bilayer of HfTeS / ML-r2SCAN+rVV10 (remark: this method failed a lab check) / W_sep: 0.278 J m-2
YbAl6Co2Pd2 in I2_12_12_1, no. 24, Al–Pd antisite pair, charge: 0 / ML-r2SCAN / close anti-site pair energy: 0.96 eV
SrSi7P10 in P1, no. 1, substitutional S on the P site / ML-r2SCAN with HSE06 band edges (remark: further charges may be stable) / (+1/0) thermodynamic transition level above the valence band edge: 1.33 eV
amorphous Y2O3-Ta2O5-SiO2-HfO2 (14.3 mol% SiO2, 12.5 mol% Ta2O5 and 7.1 mol% HfO2, balance Y2O3) / ML-r2SCAN+rVV10 (remark: a learned potential made the glass) / energy of formation: -3.68 eV atom⁻¹